Estimated by a model fitted to DFT

Compound; Functional; Remark; Ideal work of separation [J/m2]
Rh₂S₃(010) grown on BaF₂(110); surrogate r2SCAN+rVV10; -; 0.4
AlB2-type YSi₂(101̄0) grown on Sc₅Si₃(0001); surrogate r2SCAN+rVV10; -; 2.68
CuCrO₂(11̄02) grown on As₂O₅(100); surrogate r2SCAN+rVV10; -; 1.51
LaScO₃(010) with a Ba(110) overlayer; surrogate r2SCAN+rVV10; this method failed a lab check: a work of adhesion's change between two substrates; 1.27
Cu₂CdSnTe₄(101) grown on hexagonal GaN(112̄0); surrogate r2SCAN+rVV10; -; 0.8
BeAl₂O₄(101) with an Ir(001) overlayer; surrogate r2SCAN+rVV10; this method failed a lab check: a work of adhesion's change between two substrates; 1.59
BiPO₄(101̄0) grown on TbVO₄(100); surrogate r2SCAN+rVV10; -; 0.98
F-43m GaAs(100) on F-43m LiAlSi(100); surrogate r2SCAN+rVV10; -; 2.84